ML-r²SCAN+U and HSE06 predicts that V2Si4O11 [P-1] has a vibrational part of the static dielectric constant of 3.85.
ML-PBEsol+U predicts that AsP2Au3O12 [Imm2] has a vibrational part of the static dielectric constant of 2.69.
ML-r2SCAN predicts that Ba4AgAuO6 [Cmcm] has a vibrational part of the static dielectric constant of 10.9.
ML-r²SCAN and r²SCAN+rVV10 gives WSeS [P-6m2] a vibrational part of the static dielectric constant of 0.104.
ML-r2SCAN gives grossite (CaAl4O7) a vibrational part of the static dielectric constant of 5.3.
ML-r2SCAN gives TbCuS2 [Pnma] a vibrational part of the static dielectric constant of 7.5.
ML-r2SCAN predicts that Zn2(SeO3)F2 [Pnma] has a vibrational part of the static dielectric constant of 5.4.
ML-r²SCAN and r²SCAN+rVV10 gives Ba2OTe [P4/nmm] a vibrational part of the static dielectric constant of 9.6.
ML-r²SCAN and r²SCAN+rVV10 predicts that TlTmTe2 [R-3m] has a vibrational part of the static dielectric constant of 11.6.
ML-r2SCAN gives Ag3WO3F3 [R3] a vibrational part of the static dielectric constant of 10.7.
ML-r2SCAN predicts that SrMo2O7 [P21] has a vibrational part of the static dielectric constant of 4.24.
ML-r2SCAN predicts that Ba2InO3Cl [P4/nmm] has a vibrational part of the static dielectric constant of 15.3.
ML-r2SCAN predicts that Ca2Zn2As2O [C2/m] has a vibrational part of the static dielectric constant of 12.4.
ML-r2SCAN gives Ba2Ag2SeSF2 [P4mm] a vibrational part of the static dielectric constant of 10.7.
ML-r²SCAN and r²SCAN+rVV10 gives GeS2 [P-3m1] a vibrational part of the static dielectric constant of 8.7.
ML-r2SCAN predicts that Ac2Nb3SbO12 [C2/c] has a vibrational part of the static dielectric constant of 22.2.